Machine-learning estimates, not calculations

| Compound | Space group | Case | Functional | Remark | Result |
|---|---|---|---|---|---|
| monoclinic HfO2 | P21/c | N_O-Co_i pair | ML-HSE06 | shallow levels aren't counted | transition level for +4/+2 relative to the VBM 0.99 eV |
| zinc-blende GaAs | F-43m | one Li atom in an interstitial position paired with Sn at a site normally held by Ga at nearest-neighbour distance | ML-predicted HSE06 | shallow levels aren't counted | ε(+2/0) above the valence band maximum 1.21 eV |